{"formula": "Li6BeAsPd12", "sg": "P-4m2", "xc": "ML-r²SCAN", "luminous transmittance T_lum for a 10 nm thin film [%]": 30.0}
{"formula": "Ba4Sr11Eu3Mg6As9", "sg": "P-4m2", "xc": "ML-r²SCAN", "luminous transmittance T_lum for a 10 nm thin film [%]": 53.5}